Q: What does ML-r²SCAN give for Y2ThNi intermetallic (I-42d, #122)?
A: The shear modulus of elasticity is 21.5 GPa.

Q: What does ML-r²SCAN give for CsIr4P2ReSc (P4/mmm, #123)?
A: The shear modulus of elasticity is 58 GPa.

Task: estimate the ML-r²SCAN result for BaRh4Si4 (barium rhodium silicide) (I4/m, #87).
Answer: shear modulus of elasticity 51 GPa

Task: estimate the ML-r²SCAN result for Au2Sb6Th3Zn (C2/m, #12).
Answer: shear modulus of elasticity 34.8 GPa

Task: estimate the ML-r²SCAN result for CuSi4 (copper silicide) (P63/mmc, #194).
Answer: shear modulus of elasticity 53 GPa

Task: estimate the ML-r²SCAN result for BrI2In (P1, #1).
Answer: shear modulus of elasticity 5.2 GPa

Q: What does ML-r²SCAN give for SrNi5Sn2Rh intermetallic (Amm2, #38)?
A: The shear modulus of elasticity is 49 GPa.

Task: estimate the ML-r2SCAN+rVV10 result for BiCCe3 (Pm-3m, #221).
Answer: shear modulus of elasticity 43.8 GPa

Task: estimate the ML-r²SCAN result for MgNi4Rh5Sn3Y4 (P-4m2, #115).
Answer: shear modulus of elasticity 38.6 GPa

Q: What does ML-r²SCAN give for AlNOZn (P21/c, #14)?
A: The shear modulus of elasticity is 69 GPa.

Q: What does ML-r2SCAN+U give for AgKMo9O34Sc4 (P1, #1)?
A: The shear modulus of elasticity is 19.3 GPa.

Task: estimate the ML-r²SCAN result for Y2Ni3Si2 (C2/m).
Answer: shear modulus of elasticity 57 GPa

Task: estimate the ML-r²SCAN result for KCdTaO4 (potassium cadmium tantalum oxide) (Cmcm, #63).
Answer: shear modulus of elasticity 24.0 GPa

Task: estimate the ML-r2SCAN+U result for Fe7O24Sb6 (P-1, #2).
Answer: shear modulus of elasticity 83 GPa

Task: estimate the ML-r²SCAN result for Sr2Cu3 intermetallic (Cmce, #64).
Answer: shear modulus of elasticity 18.8 GPa

Task: estimate the ML-r²SCAN result for Bi7GaGe8Te20 (P3m1, #156).
Answer: shear modulus of elasticity 16.1 GPa

Task: estimate the ML-r²SCAN result for ZnMo2O6 (zinc molybdenum oxide) (P321, #150).
Answer: shear modulus of elasticity 96 GPa

Q: What does ML-r²SCAN give for Cu3Zr8N12 (copper zirconium nitride) (R-3m, #166)?
A: The shear modulus of elasticity is 43.5 GPa.

Task: estimate the ML-r²SCAN result for Ba3Ag5Hg intermetallic (Cmcm, #63).
Answer: shear modulus of elasticity 13.1 GPa

Q: What does ML-r²SCAN give for CuHf4O9 (copper hafnium oxide) (I-4, #82)?
A: The shear modulus of elasticity is 72 GPa.

Q: What does ML-r2SCAN+rVV10 give for BaSnBi intermetallic (Pmmn, #59)?
A: The shear modulus of elasticity is 14.4 GPa.

Q: What does ML-PBEsol give for Li2PtGe (lithium platinum germanide) (F-43m, #216)?
A: The shear modulus of elasticity is 41.1 GPa.

Q: What does ML-r²SCAN give for Sc3V8CrN9 (scandium vanadium chromium nitride) (Pm-3m, #221)?
A: The shear modulus of elasticity is 164 GPa.

Task: estimate the ML-r2SCAN+rVV10 result for PbAs2Se4 (R-3m).
Answer: shear modulus of elasticity 24.0 GPa